Machine-learning estimates, not calculations

- face-centered cubic Pd(110) grown on loellingite FeAs2(101): ML-r2SCAN+rVV10 (remark: this method failed a lab check: work of separation) work of separation 3.12 J/m²
- monoclinic Co2Al9(001) grown on C49 HfGe2(010): ML-r2SCAN+rVV10 work of separation 3.17 J/m²
- cubic LaMg(110) grown on orthorhombic Ca3VN3(001): ML-r2SCAN+rVV10 (remark: this method failed a lab check: work of separation) work of separation 1.57 J/m²
- CuAu-type NbIr(110) grown on monoclinic NbTe2(20-1): ML-r2SCAN+rVV10 work of separation 1.74 J/m²